Li4PdHfO6 [C2] was studied in ML-r²SCAN, where its mean electron mass equals 2.5 electron masses.
CuV13Mo14O77 [P1] was studied in ML-r2SCAN+rVV10, where its mean electron mass equals 9 electron masses.
KBeSb [Pnma] was studied in ML-r²SCAN, where its mean electron mass equals 1.0 electron masses.
RbAgUSe3 [Cmcm] was studied in ML-r2SCAN+rVV10, where its mean electron mass equals 4 electron masses.
SrYAuTe2Se [Pmma] was studied in ML-r2SCAN+rVV10, where its mean electron mass equals 0.5 electron masses.
Within ML-r²SCAN, Ca3ZnTa2O9 [C2] is found to have a mean electron mass of 1.7 electron masses.
NaHoGeO4 [Pnma] was studied in ML-r²SCAN, where its mean electron mass equals 0.4 electron masses.
K3AsO3S [Pnma] was studied in ML-r²SCAN, where its mean electron mass equals 0.5 electron masses.
SrNiF4 [P21/c] was studied in ML-r2SCAN+U, where its mean electron mass equals 18 electron masses.
Within ML-r2SCAN+rVV10, Rb2KAgS2 [Pnnm] is found to have a mean electron mass of 0.4 electron masses.
Ta3NbIn2As6O26 [Pm] was studied in ML-r²SCAN, where its mean electron mass equals 2.4 electron masses.
Within ML-r2SCAN+rVV10, FrHBrF [Pm] is found to have a mean electron mass of 0.4 electron masses.
LuYO2(O2) [P3m1] was studied in ML-r²SCAN, where its mean electron mass equals 1.6 electron masses.
Mn7ZnCu8Ni7O30 [P1] was studied in ML-r2SCAN+U, where its mean electron mass equals 3 electron masses.
FrCs7Si4F24 [P-31m] was studied in ML-r2SCAN+rVV10, where its mean electron mass equals 0.5 electron masses.
zircon-type thorium germanate was studied in ML-r²SCAN, where its mean electron mass equals 0.5 electron masses.
Within ML-r2SCAN+rVV10, C10H13BiCl2O2 [P-1] is found to have a mean electron mass of 5 electron masses.
Within ML-r2SCAN+U, Fe2InCuO6 [Cmm2] is found to have a mean electron mass of 4 electron masses.
Within ML-r2SCAN+rVV10, VHBr2 [Cm] is found to have a mean electron mass of 7 electron masses.
Within ML-r2SCAN+U, Ta2Cr4GePt2O17 [Pmm2] is found to have a mean electron mass of 1.3 electron masses.
Within ML-r²SCAN, Rb2GdGaSi4O12 [C2/c] is found to have a mean electron mass of 0.5 electron masses.
Cu2OF2 [C2/c] was studied in ML-r2SCAN+U, where its mean electron mass equals 7 electron masses.
Li2KIrO6 [Fm-3m] was studied in ML-r²SCAN, where its mean electron mass equals 1.3 electron masses.
Within ML-r²SCAN, RaBaSiO4 [Pnma] is found to have a mean electron mass of 0.5 electron masses.
Cd3Si2SnTe6Se3 [C2] was studied in ML-r2SCAN+rVV10, where its mean electron mass equals 0.3 electron masses.
La2W3O12 [R-3m] was studied in ML-r²SCAN, where its mean electron mass equals 2.6 electron masses.
Within ML-r²SCAN, kotoite (magnesium orthoborate) is found to have a mean electron mass of 0.5 electron masses.
Ba3Pb2ThO9 [P-3m1] was studied in ML-r²SCAN, where its mean electron mass equals 0.3 electron masses.
KRb2Cl3 [Immm] was studied in ML-r2SCAN+rVV10, where its mean electron mass equals 0.4 electron masses.
Within ML-r2SCAN+rVV10, KBeInCl4 [P21/m] is found to have a mean electron mass of 1.0 electron masses.
Within ML-r2SCAN+rVV10, K2Bi2PaS6 [C2/m] is found to have a mean electron mass of 1.5 electron masses.
Within ML-r²SCAN, BaNiAs2O7 [P-1] is found to have a mean electron mass of 0.5 electron masses.